Approximate values: calculated results with some random noise added.

With approximate HSE06 hybrid DFT, the binding energy Eb (> 0 is attractive) for neutral defects for a pair made of carbon replacing gallium and calcium replacing gallium in alpha-gallium(III) nitride is 3.90 eV.
When Se replacing As or P at the interface of In0.5Ga0.5As grown on InP(001) (1.43×10¹⁴ per cm²) is treated with approximate r2SCAN meta-GGA, the impurity energy difference (In0.5Ga0.5As bulk minus InP bulk) is about -0.1 eV.
For the bismuth selenide monolayer/PtTe interface, approximate r2SCAN+rVV10 gives the unrelaxed work of separation W_sep as about 0.29 J/m2.
The approximate r2SCAN+rVV10 with HSE06 band edges prediction for the valence band offset ΔEv (positive if lower in the substrate) of the HZO (110) [P-1] [baddeleyite (110)]/CaGe2O5 (10-1) [P-1] interface is about -1.2 eV.
We consider Hf on Zr's site next to Mg on Zr's site in monoclinic ZrO2 (P21/c), for which the approximate r2SCAN meta-GGA metastable charge-state transition level (0/−) referenced to the VBM is 0.83 eV.
Based on approximate HSE06 hybrid DFT, the binding energy Eb (> 0 is attractive) for neutral defects for Ti on Al's site next to Y on Al's site in alpha-Al2O3 (R-3c) is estimated at about -0.05 eV.
Result for diffusion of the B_Al-V_Al complex in zincblende aluminium arsenide (3- charge state) (remark: The lowest form's or the saddle's largest moves, in the smaller cell and then in HSE06, add up to over 0.8 Å, so HSE06's value is less sure), approximate r2SCAN meta-GGA level, migration barrier in all three dimensions: about 2.4 eV.
The migration barrier ΔEm in all three dimensions (upper limit) obtained with approximate r2SCAN meta-GGA for platinum hopping between interstitial positions in 4H-carborundum (neutral charge state) is 2.27 eV.
At the approximate r2SCAN with HSE06 band edges level, the Schottky barrier height for holes for the scandium antimonide/InGaAs2 (110) contact (remark: this method failed its lab check) is 0.90 eV.
Method: approximate HSE06 hybrid DFT; property: impurity segregation energy (interface minus bulk GaAs); structure: substitutional C on the As site at the AlAs/GaAs(001) interface (1.56×10¹⁴ per cm²); value: about -0.43 eV.
Here the binding energy Eb (> 0 is attractive) for neutral defects for a pair made of indium replacing gallium and nitrogen replacing arsenic in ZB gallium(III) arsenide is given by approximate HSE06 hybrid DFT as about 0.06 eV.
Approximate HSE06 hybrid DFT predicts the migration barrier in all three dimensions for C migration by the interstitial mechanism in CdTe (F-43m, zinc-blende, charge 0, unpaired electrons: 2) (remark: If the spin changes on the way, to 0 unpaired electrons, the barrier in r2SCAN could be as low as 0.78 eV; If the spin changes on the way, to 0 unpaired electrons, the barrier in HSE06 could be as low as 0.80 eV) to be about 0.82 eV.
In approximate r2SCAN+rVV10 with HSE06 band edges, the Schottky barrier height for holes associated with the WSSe monolayer (S side down)/palladium (100) interface (remark: this method failed a lab check: a barrier's change between two contacts, against spectra) is about 1.25 eV.
The short answer is that the approximate r2SCAN meta-GGA energy of vacancy formation for Pd migration by the vacancy mechanism in Au (Fm-3m, fcc, on Au's site, paired with a vacancy of Au) is 0.7 eV.
